Calculated results with some random noise added

Compound & Symmetry & System & Functional & Remark & Result \\
\hline
monoclinic Ga2O3 & - & O interstitial directly beside Ge at a site normally held by Ga & approximate HSE06 & - & +2/+1 ionization level above the VBM 0.42 eV \\
rutile SnO2 & - & single Nb atom replacing Sn adjacent to substitutional Zn on the Sn site & approximate HSE06 & - & location of ε(0/-1) above the valence band edge 1.16 eV \\
cubic Sc2O3 & - & Mg_Sc substitution next to a N atom occupying an O site & approximate HSE06 & - & position of the +3/+2 level above the VBM 1.46 eV \\
m-ZrO2 & - & Zr vacancy and Nb at a site normally held by Zr on neighbouring sites & approximate HSE06 & - & position of the -3/-4 level above the VBM 4.63 eV \\
monoclinic HfO2 & - & nearest-neighbour configuration of Sn substituting for Hf and the In-on-Hf substitution & approximate HSE06 & - & transition level above valence band (-1/-3) 4.95 eV \\
hafnon (HfSiO4) & - & La substituting for Hf beside B at a Si site & approximate HSE06 & - & -1/-2 level relative to the VBM 1.83 eV \\
HfZrO4 & Pc & Ta substituting for Hf next to substitutional Mg on the Hf site, an ordered alloy & approximate HSE06 & the host may rearrange around Mg_Hf–Ta_Hf(+2); the host may rearrange around Mg_Hf–Ta_Hf(+1) & transition level above valence band (+2/+1) 1.24 eV \\
α-quartz SiO2 & P3221 & complex of the O vacancy and As substituting for Si at nearest-neighbour separation & approximate HSE06 & the host may rearrange around As_Si–v_O(+2); As_Si–v_O(+2) may not be converged; the host may rearrange around As_Si–v_O(+1) & transition level above valence band (+2/+1) 0.9 eV \\
orthorhombic Si2N2O & - & B_Si substitutional defect paired with B on the Si sublattice at nearest-neighbour distance & approximate HSE06 & the host may rearrange around B_Si–B_Si(0) & ε(0/-1) referenced to the valence band edge 1.75 eV \\
corundum (Al2O3) & - & Ti_Al-Y_Al complex & approximate HSE06 & - & ε(-1/-2) above the valence band maximum 7.61 eV \\
B1 MgO & - & Ga_Mg-V_Mg complex & approximate HSE06 & - & transition level for -1/-3 relative to the VBM 6.56 eV \\
fluorite CaF2 & - & vacancy on the F site beside Y substituting for Ca & approximate HSE06 & at or just beyond a band edge in HSE06 & -1/-2 ionization level above the VBM 9.61 eV \\
hexagonal BN & - & extra H atom between lattice sites immediately neighbouring the Be-on-B substitution & approximate HSE06 & - & 0/-2 level relative to the VBM 3.83 eV \\
bixbyite Y2O3 & - & Cl replacing an O atom & approximate HSE06 & - & transition level above valence band (0/-1) 5.02 eV \\
diamond & - & substitutional N on the C site directly beside N substituting for C & approximate HSE06 & - & +1/0 charge-state transition energy above the VBM 1.37 eV \\
bixbyite In2O3 & - & S on O's site & approximate HSE06 & - & transition level for +2/0 relative to the VBM 0.41 eV \\
wurtzite AlN & - & C on N's site next to a vacancy of Al & approximate HSE06 & C_N–v_Al(+3) can rearrange into a lower defect; C_N–v_Al(+3) may not be converged; C_N–v_Al(+2) can rearrange into a lower defect; C_N–v_Al(+2) may not be converged; C_N–v_Al can rearrange into a lower defect & +3/+2 thermodynamic level (from VBM) 0.79 eV \\
diamond-cubic Ge & - & complex of antimony at a germanium site and a missing germanium atom & approximate HSE06 & - & 0/-1 ionization level above the VBM 0.36 eV \\
diamond cubic Si & Fd-3m & P on Si's site next to interstitial C & approximate HSE06 & - & location of ε(+1/0) above the valence band edge 0.47 eV \\
InGaZnO4 & P2/m & Hf_In-V_Ga pair, an ordered alloy & approximate HSE06 & Hf_In–v_Ga can rearrange into a lower defect & -1/-2 level relative to the VBM 0.88 eV \\
zinc-blende AlAs & - & complex of Te in place of one As atom and a vacancy on the Al site & approximate HSE06 & - & location of ε(0/-1) above the valence band edge 0.69 eV \\
α-quartz GeO2 & P3121 & N_O-Y_Ge pair & approximate HSE06 & N_O–Y_Ge can rearrange into a lower defect & -1/-2 ionization level above the VBM 3.04 eV \\
wurtzite GaN & - & B on Ga's site next to interstitial Ga & approximate HSE06 & B_Ga–Ga_i(+3) has rearranged away from the named sites & ε(+3/+1) − E_V 1.77 eV \\
hexagonal La2O3 & P-3m1 & Ge_La-H_i complex & approximate HSE06 & the host may rearrange around Ge_La–H_i(-2); some electrons of Ge_La–H_i(-3) may be the host's own; the host may rearrange around Ge_La–H_i(-3) & transition level above valence band (-2/-3) 5.14 eV \\